Machine-learning estimates, not calculations

{"compound": "hexagonal WC(10-11)/hexagonal ZnO(10-10)", "method": "ML-predicted r2SCAN+rVV10", "remark": "this method failed a lab check: work of separation", "work of separation [J/m²]": 2.47}
{"compound": "Cmcm ScSi(111) on Fm-3m CdF2(111)", "method": "ML-predicted r2SCAN+rVV10", "remark": "this method failed a lab check: work of separation", "work of separation [J/m²]": 1.51}